The following values are all machine-learning estimates of the named functional's results, rather than calculations or measurements. Some random noise has been added.

Going by ML-estimated HSE06, the complex binding energy (sum of the two neutral formation energies minus that of the neutral pair) for Hf at an interstitial site with a single Zn atom replacing Ge as its nearest neighbour in SiGe should be about 2.1 eV.
When Mg substituting for Ge next to vanadium substituting for Ge in SiGe, ordered as zinc blende (the real alloy is random) is treated with ML-estimated HSE06, the neutral binding energy (referenced to the two isolated neutral defects, positive if pairing is favoured) is 1.8 eV.
According to ML-estimated r2SCAN, the film-substrate work of separation (including relaxation, with the impurity remaining on the surface where it is more stable) for CuAu(101) on Ru-ended caesium chloride-type RuSi(111) with F at a coverage of 0.19 ML between them (remark: not checked against measurements) equals 1.4 J/m2.
For Cu substituting for Ge adjacent to substitutional W on the Si site in SiGe, ordered as zinc blende (the real alloy is random), the ML-estimated HSE06 binding energy (cost of moving the two defects far apart, all species neutral) is 1.33 eV.
The value we adopt for the ML-estimated r2SCAN best-site segregation energy of an extra O atom between lattice sites at the junction of ZrPt3 and Si(111) (remark: an idealized interface) is -0.9 eV.
If ML-estimated HSE06 is used for a single In2P2V defect in Ge (Fd-3m), the resulting overall cluster binding energy (all species neutral, positive when more stable than the fully separated parts) is about 4.4 eV.
With exchange and correlation described by ML-estimated HSE06, the complex binding energy (sum of the two neutral formation energies minus that of the neutral pair) for interstitial Mo directly beside a single Ru interstitial in orthorhombic Si2N2O is 2.6 eV.
